Calculated results with some random noise added

approximate DFT-r2SCAN run on GaN, F interstitial migration, -1 charge state finished: migration barrier (along [0 0 1]) = 1.98 eV
approximate DFT-r2SCAN run on YOF (R-3m, no. 166), vacancy-mediated Fe diffusion on the Y sublattice, rhombohedral, -3 charge state, unpaired electrons: 5 finished: migration barrier (within the (0 0 1) plane) = 3.47 eV
approximate DFT-r2SCAN run on ZnSe, vacancy-mediated Ga diffusion on the Zn sublattice, -1 charge state finished: migration barrier (in all three dimensions) = 2.32 eV
approximate DFT-r2SCAN run on TiC (Fm-3m, no. 225), vacancy-mediated W diffusion on the Ti sublattice, rock-salt (remark: The C atoms round a vacancy of Ti can bond to each other in many ways, of which a search meets only some) finished: migration barrier (in all three dimensions) = 7.26 eV
approximate DFT-r2SCAN run on GaP (F-43m), Zr migration by the interstitial mechanism, zinc-blende, charge +1, unpaired electrons: 3 (remark: If the spin changes on the way, to 1 unpaired electrons, the barrier in r2SCAN could be as low as 1.49 eV; If the spin changes on the way, to 1 unpaired electrons, the barrier in HSE06 could be as low as 1.59 eV) finished: migration barrier (in all three dimensions) = 1.85 eV
approximate DFT-r2SCAN run on NiSi (Pnma, no. 62), vacancy-mediated Ti diffusion on the Ni sublattice, orthorhombic (remark: The lowest form has the vacancy as far from the guest as the definition allows, so they may repel, and be kept together only by the definition) finished: migration barrier (along [0 1 0]) = 1.91 eV
approximate DFT-r2SCAN run on CdTe, Mg interstitial migration, +2 charge state finished: migration barrier (in all three dimensions) = 0.54 eV
approximate DFT-HSE06 run on SiC (P6₃mc, no. 186), Cr interstitial migration, 4H, +1 charge state, unpaired electrons: 1 (remark: If the spin changes on the way, to 3 unpaired electrons, the barrier in r2SCAN could be as low as 3.01 eV; If the spin changes on the way, to 3 unpaired electrons, the barrier in HSE06 could be as low as 3.01 eV; If the spin changes on the way, to 5 unpaired electrons, the barrier in r2SCAN in the smaller cell could be as low as 3.12 eV) finished: migration barrier (within the (0 0 1) plane) = 3.51 eV
approximate DFT-r2SCAN run on Ag, He interstitial migration finished: migration barrier (in all three dimensions) = 0.67 eV
approximate DFT-r2SCAN run on WS₂ (P6₃/mmc, no. 194), Cl interstitial migration, bulk 2H, -1 charge state (remark: r2SCAN's barrier changed by -0.32 eV from the smaller supercell to the larger, so it may not be converged in the cell's size) finished: migration barrier (within the (0 0 1) plane) = 1.2 eV
approximate DFT-r2SCAN run on CoSi2 (Fm-3m), Ge migration by the vacancy mechanism, fluorite-type, on Si's site, paired with a vacancy of Si finished: migration barrier (in all three dimensions) = 2.18 eV
approximate DFT-HSE06 run on YF3 (Pnma), Pt migration by the interstitial mechanism, orthorhombic, charge 0 finished: migration barrier (along [0 1 0]) = 0.56 eV
approximate DFT-r2SCAN run on HfO2 (P21/c), La migration by the vacancy mechanism, monoclinic, on Hf's site, paired with a vacancy of Hf, charge -5 finished: migration barrier (along [0 0 1]) = 2.79 eV
approximate DFT-HSE06 run on Si (Fd-3m), vanadium migration by the interstitial mechanism, diamond-cubic, charge +2, unpaired electrons: 3 finished: migration barrier (in all three dimensions) = 1.81 eV
approximate DFT-HSE06 run on CaF₂ (Fm-3m, no. 225), He interstitial migration, fluorite-type, neutral finished: migration barrier (in all three dimensions) = 1.08 eV
approximate DFT-r2SCAN run on Ga₂O₃ (C2/m, no. 12), C interstitial migration, β-phase, neutral finished: migration barrier (along [0 1 0]) = 1.98 eV
approximate DFT-HSE06 run on Sc₂O₃ (Ia-3, no. 206), Cu interstitial migration, bixbyite, +1 charge state finished: migration barrier (in all three dimensions) = 0.11 eV
approximate DFT-r2SCAN run on MoS2 (P63/mmc), Al migration by the interstitial mechanism, bulk 2H, charge +1 finished: migration barrier (within the (0 0 1) plane) = 1.56 eV
approximate DFT-HSE06 run on MgO (Fm-3m), Zr migration by the interstitial mechanism, rock-salt, charge +2, unpaired electrons: 2 (remark: In r2SCAN a form with the displaced host atom further from the guest, or the host further rearranged, lies up to 0.6 eV below the lowest compact form; If the spin changes on the way, to 0 unpaired electrons, the barrier in r2SCAN could be as low as 0.55 eV; If the spin changes on the way, to 0 unpaired electrons, the barrier in HSE06 could be as low as 0.45 eV) finished: migration barrier (in all three dimensions) = 1.66 eV
approximate DFT-r2SCAN run on In₂O₃ (Ia-3, no. 206), vacancy-mediated Cl diffusion on the O sublattice, bixbyite, +3 charge state finished: migration barrier (in all three dimensions) = 2.06 eV
approximate DFT-r2SCAN run on HfSiO₄ (I4₁/amd, no. 141), N interstitial migration, zircon-type, -3 charge state finished: migration barrier (along [0 1 0]) = 1.59 eV
approximate DFT-r2SCAN run on TiO₂ (I4₁/amd, no. 141), La interstitial migration, anatase, +3 charge state finished: migration barrier (within the (0 0 1) plane) = 1.14 eV
approximate DFT-r2SCAN run on Nb, vacancy-mediated vanadium diffusion on the Nb sublattice finished: migration barrier (in all three dimensions) = 1.26 eV
approximate DFT-r2SCAN run on WSe₂ (P6₃/mmc, no. 194), B interstitial migration, bulk 2H, +1 charge state finished: migration barrier (within the (0 0 1) plane) = 1.26 eV